Properties predicted by machine learning (not calculations)

According to ML-DFT-r2SCAN, Si3Sn9Au12Br4 (P21, no. 4) has an atomization energy per atom with SOC of 3.4 eV per atom.
At the ML-DFT-r2SCAN level, SrRhAl6 (P4/mmm) shows an atomization energy per atom with SOC of 4.0 eV per atom.
At the ML-r2SCAN+rVV10 level, Rb2Ag6Ge2SeS9 (P-43m, no. 215) shows an atomization energy per atom with SOC of 3.3 eV per atom.
At the ML-r2SCAN+rVV10 level, Cs7RbBa8Bi8Cl48 (P1, no. 1) shows an atomization energy per atom with SOC of 3.4 eV per atom.
At the ML-DFT-r2SCAN level, intermetallic Y3Au2In (P4/mmm, no. 123) shows an atomization energy per atom with SOC of 4.4 eV per atom.
At the ML-r2SCAN+rVV10 level, Mg6CrIn10Te2I15 (R3m, no. 160) shows an atomization energy per atom with SOC of 2.5 eV per atom.
According to ML-r2SCAN+rVV10, NbMoTeO3 (P-1) has an atomization energy per atom with SOC of 5.8 eV per atom.
At the ML-r2SCAN+rVV10 level, Ba4AsO2 (Cmcm, no. 63) shows an atomization energy per atom with SOC of 4.6 eV per atom.
At the ML-DFT-r2SCAN level, intermetallic MgNbNiSn (F-43m, no. 216) shows an atomization energy per atom with SOC of 4.0 eV per atom.
At the ML-DFT-r2SCAN level, the barium magnesium tin germanide Ba2Mg4SnGe3 (P-4m2, no. 115) shows an atomization energy per atom with SOC of 3.0 eV per atom.
At the ML-r2SCAN+rVV10 level, AgSn3Bi2 (Pm) shows an atomization energy per atom with SOC of 2.7 eV per atom.
At the ML-DFT-r2SCAN level, the cesium gold chromium selenide CsAuCr2Se4 (P-6m2, no. 187) shows an atomization energy per atom with SOC of 3.4 eV per atom.
According to ML-DFT-r2SCAN, intermetallic La3CuGa2 (Pnma, no. 62) has an atomization energy per atom with SOC of 4.0 eV per atom.
At the ML-DFT-r2SCAN level, intermetallic La3Pd4Au2 (C2/m, no. 12) shows an atomization energy per atom with SOC of 4.8 eV per atom.
At the ML-r2SCAN+rVV10 level, C6H21BN3P (Cc) shows an atomization energy per atom with SOC of 4.0 eV per atom.
According to ML-DFT-r2SCAN, the zirconium copper germanide Zr2CuGe3 (Fmmm, no. 69) has an atomization energy per atom with SOC of 4.9 eV per atom.
According to ML-DFT-r2SCAN, intermetallic CaLa2Y16Ru (P2/m, no. 10) has an atomization energy per atom with SOC of 4.1 eV per atom.
At the ML-DFT-r2SCAN level, Cs4Rb4Mn3PdF16 (Pmmm, no. 47) shows an atomization energy per atom with SOC of 4.0 eV per atom.
At the ML-DFT-r2SCAN level, intermetallic YCo2GaZn (I-4m2, no. 119) shows an atomization energy per atom with SOC of 3.7 eV per atom.
At the ML-r2SCAN+rVV10 level, La7PtCl12 (R-3) shows an atomization energy per atom with SOC of 4.9 eV per atom.
According to ML-DFT-r2SCAN, intermetallic Ta3Pd5 (Cmmm, no. 65) has an atomization energy per atom with SOC of 5.7 eV per atom.
According to ML-r2SCAN+rVV10, the cadmium calcium bromide CdCaBr4 (C2/m, no. 12) has an atomization energy per atom with SOC of 3.1 eV per atom.
According to ML-DFT-r2SCAN, Hf2TiAlN (P4/mmm) has an atomization energy per atom with SOC of 6.0 eV per atom.
At the ML-r2SCAN+rVV10 level, intermetallic Y5CoBi2 (Pbam, no. 55) shows an atomization energy per atom with SOC of 4.4 eV per atom.